tetragonal RhGa$_{4}$In$_{4}$Mg$_{3}$ (P4$_{2}$/mmc), pair of Mg_Rh and Rh_Mg antisite defects, charge: 0 / ML-r²SCAN / energy to exchange two nearby atoms: 1.2 eV
trigonal GaCr$_{8}$Ta$_{3}$ (P3m1), pair of Cr_Ta and Ta_Cr antisite defects, charge: 0 / ML-r²SCAN / energy to exchange two nearby atoms: 0.7 eV
ScHfPtCu (F-43m), Cu and Pt on each other's sites, charge: 0 / ML-r²SCAN / energy to exchange two nearby atoms: 0.2 eV
tetragonal Ti$_{4}$CaRa$_{3}$O$_{12}$ (I4mm), pair of Ra_Ca and Ca_Ra antisite defects, charge: 0 / ML-r²SCAN / energy to exchange two nearby atoms: -0.1 eV
monoclinic Y$_{6}$Ge$_{2}$PS$_{3}$ (C2/m), pair of Ge_Y and Y_Ge antisite defects, charge: 0 / ML-r2SCAN+rVV10 / energy to exchange two nearby atoms: 8.3 eV
monoclinic CoZn$_{6}$Ta$_{2}$HfN$_{8}$ (P2$_{1}$/c), pair of Co_N and N_Co antisite defects, charge: 0 / ML-r²SCAN / energy to exchange two nearby atoms: 3.0 eV
triclinic Mo$_{6}$Fe$_{4}$Mg$_{3}$O$_{24}$ (P$\bar{1}$), pair of Mg_Mo and Mo_Mg antisite defects, charge: 0 / ML-r2SCAN+U / energy to exchange two nearby atoms: 2.0 eV
tetragonal ScTh$_{2}$La (P4/mmm), pair of Sc_Th and Th_Sc antisite defects, charge: 0 / ML-r²SCAN / energy to exchange two nearby atoms: -0.1 eV
VFe2Rh (P4/mmm), V and Rh on each other's sites, charge: 0 / ML-r²SCAN / energy to exchange two nearby atoms: 0.4 eV
CaZrSi2Te7 (P-1), Ca and Zr on each other's sites, charge: 0 / ML-r²SCAN / energy to exchange two nearby atoms: 0.9 eV
cubic OTi$_{2}$Zn$_{20}$ (Fd$\bar{3}$m), pair of Zn_Ti and Ti_Zn antisite defects, charge: 0 / ML-r²SCAN / energy to exchange two nearby atoms: 1.9 eV
tetragonal Y$_{6}$Bi$_{11}$O$_{3}$ (I4/mcm), pair of Bi_Y and Y_Bi antisite defects, charge: 0 / ML-r²SCAN / energy to exchange two nearby atoms: 3.5 eV
double perovskite ScCa$_{2}$SbO$_{6}$, pair of Sc_Sb and Sb_Sc antisite defects, charge: 0 / ML-r2SCAN+U / energy to exchange two nearby atoms: 1.1 eV
tetragonal Pt$_{3}$RhSi$_{2}$ (P$\bar{4}$m2), pair of Pt_Rh and Rh_Pt antisite defects, charge: 0 / ML-r²SCAN / energy to exchange two nearby atoms: 0.2 eV
Zr2GeSi (Cm), Ge and Si on each other's sites, charge: 0 / ML-r²SCAN / energy to exchange two nearby atoms: 0.0 eV
orthorhombic IrRu$_{7}$O$_{16}$ (Immm), pair of Ir_Ru and Ru_Ir antisite defects, charge: 0 / ML-r²SCAN / energy to exchange two nearby atoms: 0.0 eV
cubic Pd$_{3}$Ge (Pm$\bar{3}$m), pair of Pd_Ge and Ge_Pd antisite defects, charge: 0 / ML-r²SCAN / energy to exchange two nearby atoms: 1.3 eV
monoclinic Mg$_{2}$Ca$_{11}$Si$_{10}$ (C2/m), pair of Mg_Ca and Ca_Mg antisite defects, charge: 0 / ML-r²SCAN / energy to exchange two nearby atoms: 0.8 eV
YGa2Si (P4/mmm), Y and Ga on each other's sites, charge: 0 / ML-r²SCAN / energy to exchange two nearby atoms: 2.2 eV
LaNi2Cu (R-3m), Cu and Ni on each other's sites, charge: 0 / ML-r²SCAN / energy to exchange two nearby atoms: 0.2 eV
hexagonal AgPt (P6$_{3}$/mmc), pair of Pt_Ag and Ag_Pt antisite defects, charge: 0 / ML-r²SCAN / energy to exchange two nearby atoms: 0.6 eV
Zr5Sb4 (P63/mcm), Sb and Zr on each other's sites, charge: 0 / ML-r²SCAN / energy to exchange two nearby atoms: 3.2 eV
tetragonal InTi$_{3}$ (P4$_{2}$/n), pair of In_Ti and Ti_In antisite defects, charge: 0 / ML-r²SCAN / energy to exchange two nearby atoms: 1.2 eV
orthorhombic ZnMo$_{5}$Nb$_{6}$ (Immm), pair of Nb_Mo and Mo_Nb antisite defects, charge: 0 / ML-r²SCAN / energy to exchange two nearby atoms: -0.1 eV
orthorhombic ScYO$_{3}$ (Pnma), pair of Sc_Y and Y_Sc antisite defects, charge: 0 / ML-r²SCAN / energy to exchange two nearby atoms: 1.5 eV
Ni2FeAl (P3m1), Al and Fe on each other's sites, charge: 0 / ML-r²SCAN / energy to exchange two nearby atoms: -0.1 eV
YLa2Au (Cmcm), Y and La on each other's sites, charge: 0 / ML-r²SCAN / energy to exchange two nearby atoms: 0.0 eV
Mo2C (Pbcn), Mo and C on each other's sites, charge: 0 / ML-r²SCAN / energy to exchange two nearby atoms: 7.2 eV
AgTi8P4S8 (R-3m), Ti and P on each other's sites, charge: 0 / ML-r²SCAN / energy to exchange two nearby atoms: 2.8 eV
cubic CdTe (F$\bar{4}$3m), pair of Te_Cd and Cd_Te antisite defects, charge: 0 / ML-r2SCAN+rVV10 / energy to exchange two nearby atoms: 4.5 eV
monoclinic WAc$_{2}$LiO$_{6}$ (P2$_{1}$/c), pair of Ac_W and W_Ac antisite defects, charge: 0 / ML-r2SCAN+U / energy to exchange two nearby atoms: 4.0 eV
Mo4As3 (C2/m), As and Mo on each other's sites, charge: 0 / ML-r²SCAN / energy to exchange two nearby atoms: 4.1 eV